Compound, Space group, System, Theory, Remark, Result
melt-quenched amorphous SiTeS (atomic ratio Si:Te:S = 12:4:84), -, -, ML-r2SCAN+D3, a learned potential made the glass, predicted electronic band gap ignoring tail states 2.27 eV
interface between TiCu and GaN(0001), -, -, ML-r2SCAN with HSE06 band edges, this method failed a lab check, Schottky barrier height for electrons 0.70 eV
CaHg3BrF, P4/nmm, -, ML-r2SCAN, -, shear modulus μ 8.4 GPa
VNi3/a-ZrO2, -, -, ML-r2SCAN, a learned potential made the glass, unrelaxed work of separation 2.49 J m⁻²
face-centered cubic Au, -, single zinc impurity atom, ML-r2SCAN, -, enthalpy of dissolution of the solute from its elemental form -0.53 eV
SrYAlTiO6, R3, (11-20) surface, ML-r2SCAN+rVV10, -, surface energy σ 1.62 J m⁻²
Pt(110) contact to single-layer BiOCl, -, -, ML-r2SCAN+rVV10, -, unrelaxed work of separation W_sep 0.72 J m⁻²
interface of β-AlGa0.5In0.5O3 with β-Ga1.75In0.25O3 on a (010) β-AlIn0.25Ga0.75O3 substrate, -, -, an ML model of a dielectric-dependent hybrid + spin-orbit coupling, this method failed a lab check, conduction-band edge of β-In0.25Ga1.75O3 above that of β-AlIn0.5Ga0.5O3 -0.26 eV
K3NdSb2O6, P-3m1, "neodymium hopping between interstitial positions, ion charge: 1, path: the easiest", ML-HSE06 on a learned potential's paths, -, migration barrier E_m 1.25 eV
interface of Zn0.75Cd0.25S0.75Te0.25 with Ga0.875Al0.125As on a (110) GaAs substrate, -, -, ML-HSE06 + spin-orbit coupling, this method failed a lab check, conduction-band edge of Al0.125Ga0.875As above that of Zn0.75Cd0.25S0.75Te0.25 0.19 eV
TaMo(11-1) slab, R-3m, -, ML-r2SCAN, -, work function 3.96 eV
Ba2Cu3Al5, Ibam, -, ML-r2SCAN, -, ħω_p 3.56 eV